Machine-learning estimates, not calculations

{"formula": "hexagonal Ru(0001)/L12 VRh3(111)", "xc": "surrogate r²SCAN+rVV10", "work of interfacial separation [J m⁻²]": 5.84}
{"formula": "trigonal PtSe2(0001)/cubic GeTe(111)", "xc": "surrogate r²SCAN+rVV10", "remark": "this method failed a lab check: work of separation", "work of interfacial separation [J m⁻²]": 0.35}
{"formula": "MAX-phase Ti2GaN(0001)/tetragonal CsAgO(101)", "xc": "surrogate r²SCAN+rVV10", "remark": "this method failed a lab check: work of separation", "work of interfacial separation [J m⁻²]": 2.72}
{"formula": "cubic TiN(100)/tetragonal XeF2(101)", "xc": "surrogate r²SCAN+rVV10", "remark": "this method failed a lab check: work of separation", "work of interfacial separation [J m⁻²]": 3.45}
{"formula": "tetragonal FePt(001)/tetragonal MgF2(101)", "xc": "surrogate r²SCAN+rVV10", "remark": "this method failed a lab check: work of separation", "work of interfacial separation [J m⁻²]": 0.86}
{"formula": "cubic HfC(100)/rhombohedral BaGeF6(10-10)", "xc": "surrogate r²SCAN+rVV10", "remark": "this method failed a lab check: work of separation", "work of interfacial separation [J m⁻²]": 0.87}
{"formula": "orthorhombic V6Si5(011)/trigonal Sc2C(0001)", "xc": "surrogate r²SCAN+rVV10", "work of interfacial separation [J m⁻²]": 2.99}
{"formula": "C2/m CuAl(11-2) on I-42m Cu2ZnGeSe4(101)", "xc": "surrogate r²SCAN+rVV10", "remark": "this method failed a lab check: work of separation", "work of interfacial separation [J m⁻²]": 1.55}